Estimated by a model fitted to DFT

Calculations on ScPt3 (100) with a HfSi2 (010) overlayer with ML-predicted r²SCAN+rVV10 yield a work of separation of 4.55 J/m². With ML-predicted r²SCAN+rVV10, we obtain for Pm-3m ScPt3(111) on Fd-3m MgAl2O4(111) (remark: this method failed a lab check: work of separation) a work of separation of 2.85 J/m². With ML-predicted r²SCAN+rVV10, we obtain for ZrRu (110) with a RuO2 (110) overlayer a work of separation of 4.41 J/m². Calculations on Sm2O2S (01-11) with a W2C (111) overlayer with ML-predicted r²SCAN+rVV10 (remark: this method failed a lab check: work of separation) yield a work of separation of 1.96 J/m².